Co2ZrSn (P-6) by ML-r²SCAN => direction-averaged coefficient of linear thermal expansion (CLTE) at 300 K 10.4 ppm/K
SrCaSc4Te8 (R-3m) by ML-r2SCAN+rVV10 => electron effective mass m* 0.69 m0
Ba3Rh2Ga9 (Immm), (100) surface by an ML model of the study of adsorption in HSE06 (starting from r2SCAN's structures) => HSE06 adsorption energy of H -0.46 eV
trigonal Nb₃As₂Te₂ (P3̄m1) by ML-r²SCAN => estimated VBM–CBM gap 0.00 eV
orthorhombic CdP₂O₆ (Pbcn), O self-interstitial by ML-r2SCAN with HSE06 band edges (remark: further charges may be stable) => trap level Et − Ev (+1/0) 1.58 eV
hexagonal Hf (P6₃/mmc), single cobalt impurity atom by ML-r²SCAN => solution energy referenced to the solute's elemental chemical potential 1.07 eV
ScRh₃ deposited on β-Ga₂O₃(001) by ML-r²SCAN => energy per unit interface area -0.35 J m⁻²
keutschite (Cu₂AgAsS₄), Sr substituting for Ag by ML-r2SCAN with HSE06 band edges (remark: further charges may be stable) => trap level Et − Ev (+1/0) 1.13 eV
non-crystalline hafnium scandium aluminum oxide (Sc/(Hf+Sc+Al) = 0.37, Al/(Hf+Sc+Al) = 0.08) by ML-r2SCAN+rVV10 (remark: a learned potential made the glass) => gravimetric density 7.22 g cm⁻³
rhombohedral ScY₃S₆ (R3) by ML-HSE06 (remark: without LO-TO splitting) => highest optical phonon frequency at Γ 338 cm^-1
non-crystalline Ge–As–Te–Se (16 at.% Ge, 32 at.% As, 19 at.% Te and 33 at.% Se) by ML-r2SCAN+rVV10 (remark: a learned potential made the glass) => Young's modulus 18.7 GPa
(100) orthorhombic AlPSiO₅ surface (Pnma) by ML-r²SCAN => IP 7.14 eV
Sc₂Si₂O₇(010)/YCuS₂(100) stack by ML-r2SCAN+rVV10 with HSE06 band edges => valence band discontinuity ΔEv (positive if higher in Sc₂Si₂O₇) -2.77 eV
PtTe/monolayer HfSe₂ by ML-r2SCAN+rVV10 with HSE06 band edges (remark: this method failed a lab check) => Ec − EF at the interface 0.26 eV
CuZn(110) on VSi₂(0001) by ML-r2SCAN+rVV10 (remark: this method failed a lab check) => interfacial cleavage energy 2.97 J m⁻²
Rb3YN10 (P21/m) by ML-r²SCAN => electronic contribution to the dielectric constant from r2SCAN 2.92
Rb12Al3ZnPb16 (Pmmn), (110) surface by ML-r²SCAN => IP 2.39 eV
tetragonal Ag₂Al₁₂Zr₄MgSr₃ (P4mm) by ML-r²SCAN => estimated VBM–CBM gap 0.00 eV
Sc4V2O9 (P21), (10-1) surface by ML-r2SCAN+rVV10 => IP 3.65 eV
PdGa on amorphous ZrO2 by ML-r²SCAN (remark: a learned potential made the glass; this method failed a lab check) => metal gate effective work function 4.14 eV
Ac3Al3Cr2O12 (Ia-3d) by ML-r2SCAN+U => bulk modulus K 162 GPa
cubic LiPSe (P2₁3) by ML-r²SCAN => valence-band hole effective mass 1.44 m0
non-crystalline Ge–Si–Te–S (23 at.% Ge, 12 at.% Si, 17 at.% Te and 48 at.% S) by ML-r2SCAN+D3 (remark: a learned potential made the glass) => estimated bandgap without tail states 1.70 eV
non-crystalline Ge–As–Te–Se (6 at.% Ge, 29 at.% As, 17 at.% Te and 48 at.% Se) by ML-r2SCAN+rVV10 (remark: a learned potential made the glass) => Young's modulus 15.7 GPa
(001) tetragonal Rb₅Fr₂O₂Br₃ surface (I4/mmm), from the bulk band edges by ML-HSE06 => IP 2.78 eV
orthorhombic Rb₂Cu₄SbMoF₁₇ (Pcca) by ML-r2SCAN+U => rigidity modulus 14.7 GPa
Cu₂O(110)/cubic CdSe(110) stack by ML-r2SCAN+rVV10 with HSE06 band edges => valence band discontinuity ΔEv (positive if higher in Cu₂O) 0.57 eV
Ba3ScRhBi4 (Cm) by ML-r²SCAN => estimated VBM–CBM gap 0.00 eV
triclinic NbCeAgO₅ (P1̄) by ML-HSE06 => estimated VBM–CBM gap 2.96 eV
(111) tetragonal Hf₅Ge₃ surface (I4/mcm) by ML-r²SCAN => workfunction 3.90 eV
orthorhombic Cu₄NiCaBaO₈ (Amm2), neutral vacant O site, O-rich by ML-r²SCAN => formation energy E_f 1.31 eV
Tl(101̄0)/monolayer WSSe (Se side down) by ML-r2SCAN+rVV10 with HSE06 band edges (remark: this method failed a lab check) => Ec − EF at the interface 0.59 eV